Machine-learning estimates for possibly hypothetical materials

ML-r2SCAN gives amorphous SiO2/HfO2 with an oxide layer of Sn (remark: a learned potential made the glass; this method failed a lab check; the HfO2 is largely crystalline) a threshold shift of -0.016 V. ML-r2SCAN predicts that amorphous SiO$_{2}$/HfO$_{2}$ with a dipole layer of Ta oxide (3.6×10¹⁴ cations/cm²) (remark: a learned potential made the glass; this method failed a lab check; the HfO2 is largely crystalline) has a threshold shift of -0.220 V. ML-r2SCAN gives amorphous SiO2/HfO2 with an oxide layer of 75% Be and 25% Eu (remark: a learned potential made the glass; this method failed a lab check; the HfO2 is largely crystalline) a threshold shift of -0.065 V. ML-r2SCAN predicts that the a-SiO$_{2}$/a-HfO$_{2}$ interface with Ta–Sc oxide interlayer (cation ratio 75:25) (remark: a learned potential made the glass; this method failed a lab check; the HfO2 is largely crystalline) has a threshold shift of -0.119 V. ML-r2SCAN gives the a-SiO$_{2}$/a-HfO$_{2}$ interface with Sn–Nb oxide interlayer (cation ratio 75:25) (remark: a learned potential made the glass; this method failed a lab check; the HfO2 is largely crystalline) a threshold shift of -0.092 V. ML-r2SCAN predicts that the a-SiO$_{2}$/a-HfO$_{2}$ interface with Eu–Ba oxide interlayer (cation ratio 75:25) (remark: a learned potential made the glass; this method failed a lab check; the HfO2 is largely crystalline) has a threshold shift of -0.707 V. ML-r2SCAN gives the a-SiO$_{2}$/a-HfO$_{2}$ interface with Be–Na oxide interlayer (cation ratio 50:50) (remark: a learned potential made the glass; this method failed a lab check; the HfO2 is largely crystalline) a threshold shift of -0.869 V. ML-r2SCAN gives amorphous SiO2/HfO2 with an oxide layer of 50% In and 50% Sr (remark: a learned potential made the glass; this method failed a lab check; the HfO2 is largely crystalline) a threshold shift of -0.776 V. ML-r2SCAN predicts that the a-SiO$_{2}$/a-HfO$_{2}$ interface with Nb–B oxide interlayer (cation ratio 75:25) (remark: a learned potential made the glass; this method failed a lab check; the HfO2 is largely crystalline) has a threshold shift of -0.222 V. ML-r2SCAN predicts that amorphous SiO2/HfO2 with an oxide layer of 50% C and 50% Lu, at 10.9×10¹⁴ cations/cm² (remark: a learned potential made the glass; this method failed a lab check; the HfO2 is largely crystalline) has a threshold shift of -0.326 V. ML-r2SCAN gives amorphous SiO2/HfO2 with an oxide layer of 75% Ge and 25% Ag (remark: a learned potential made the glass; this method failed a lab check; the HfO2 is largely crystalline) a threshold shift of -0.489 V. ML-r2SCAN predicts that the a-SiO$_{2}$/a-HfO$_{2}$ interface with Yb–Nd oxide interlayer (cation ratio 75:25) (remark: a learned potential made the glass; this method failed a lab check; the HfO2 is largely crystalline) has a threshold shift of -0.349 V. ML-r2SCAN gives the a-SiO$_{2}$/a-HfO$_{2}$ interface with Pr–Sn oxide interlayer (cation ratio 75:25) (remark: a learned potential made the glass; this method failed a lab check; the HfO2 is largely crystalline) a threshold shift of -0.490 V. ML-r2SCAN predicts that the a-SiO$_{2}$/a-HfO$_{2}$ interface with Ta–Ag oxide interlayer (cation ratio 75:25) (remark: a learned potential made the glass; this method failed a lab check; the HfO2 is largely crystalline) has a threshold shift of -0.496 V. ML-r2SCAN gives the a-SiO$_{2}$/a-HfO$_{2}$ interface with Lu–Mg oxide interlayer (cation ratio 75:25) (remark: a learned potential made the glass; this method failed a lab check; the HfO2 is largely crystalline) a threshold shift of -0.264 V. ML-r2SCAN predicts that the a-SiO$_{2}$/a-HfO$_{2}$ interface with Na–Nb oxide interlayer (cation ratio 75:25) (remark: a learned potential made the glass; this method failed a lab check; the HfO2 is largely crystalline) has a threshold shift of -1.374 V. ML-r2SCAN gives the a-SiO$_{2}$/boron oxide/a-HfO$_{2}$ heterostructure (remark: a learned potential made the glass; this method failed a lab check; the HfO2 is largely crystalline) a threshold shift of -0.140 V. ML-r2SCAN predicts that amorphous SiO2/HfO2 with an oxide layer of Sc, at 10.9×10¹⁴ cations/cm² (remark: a learned potential made the glass; this method failed a lab check; the HfO2 is largely crystalline) has a threshold shift of -0.118 V. ML-r2SCAN gives amorphous SiO$_{2}$/HfO$_{2}$ with a dipole layer of W oxide (3.6×10¹⁴ cations/cm²) (remark: a learned potential made the glass; this method failed a lab check; the HfO2 is largely crystalline) a threshold shift of -0.222 V. ML-r2SCAN predicts that amorphous SiO2/HfO2 with an oxide layer of 75% La and 25% Na (remark: a learned potential made the glass; this method failed a lab check; the HfO2 is largely crystalline) has a threshold shift of -0.969 V. ML-r2SCAN predicts that amorphous SiO2/HfO2 with an oxide layer of 75% Be and 25% V (remark: a learned potential made the glass; this method failed a lab check; the HfO2 is largely crystalline) has a threshold shift of 0.089 V. ML-r2SCAN predicts that the a-SiO$_{2}$/a-HfO$_{2}$ interface with Be–Ge oxide interlayer (cation ratio 75:25) (remark: a learned potential made the glass; this method failed a lab check; the HfO2 is largely crystalline) has a threshold shift of 0.133 V. ML-r2SCAN predicts that the a-SiO$_{2}$/a-HfO$_{2}$ interface with Zr–Ta oxide interlayer (cation ratio 75:25) (remark: a learned potential made the glass; this method failed a lab check; the HfO2 is largely crystalline) has a threshold shift of -0.100 V. ML-r2SCAN predicts that the a-SiO$_{2}$/a-HfO$_{2}$ interface with Na–Nb oxide interlayer (cation ratio 50:50) (remark: a learned potential made the glass; this method failed a lab check; the HfO2 is largely crystalline) has a threshold shift of -1.029 V. ML-r2SCAN gives amorphous SiO2/HfO2 with an oxide layer of 75% P and 25% Mo (remark: a learned potential made the glass; this method failed a lab check; the HfO2 is largely crystalline) a threshold shift of -0.457 V. ML-r2SCAN gives amorphous SiO2/HfO2 with an oxide layer of 75% Ra and 25% Mg (remark: a learned potential made the glass; this method failed a lab check; the HfO2 is largely crystalline) a threshold shift of -0.997 V. ML-r2SCAN predicts that amorphous SiO2/HfO2 with an oxide layer of 75% Yb and 25% B (remark: a learned potential made the glass; this method failed a lab check; the HfO2 is largely crystalline) has a threshold shift of -0.228 V. ML-r2SCAN gives amorphous SiO2/HfO2 with an oxide layer of 75% B and 25% Ta (remark: a learned potential made the glass; this method failed a lab check; the HfO2 is largely crystalline) a threshold shift of -0.218 V. ML-r2SCAN gives amorphous SiO$_{2}$/HfO$_{2}$ with a dipole layer of Nb oxide (10.9×10¹⁴ cations/cm²) (remark: a learned potential made the glass; this method failed a lab check; the HfO2 is largely crystalline) a threshold shift of -0.238 V. ML-r2SCAN gives amorphous SiO2/HfO2 with an oxide layer of 75% Ho and 25% Sc (remark: a learned potential made the glass; this method failed a lab check; the HfO2 is largely crystalline) a threshold shift of -0.303 V. ML-r2SCAN predicts that the a-SiO$_{2}$/a-HfO$_{2}$ interface with Ce–Ti oxide interlayer (cation ratio 50:50) (remark: a learned potential made the glass; this method failed a lab check; the HfO2 is largely crystalline) has a threshold shift of -0.388 V. ML-r2SCAN predicts that the a-SiO$_{2}$/a-HfO$_{2}$ interface with Dy–In oxide interlayer (cation ratio 50:50) (remark: a learned potential made the glass; this method failed a lab check; the HfO2 is largely crystalline) has a threshold shift of -0.249 V.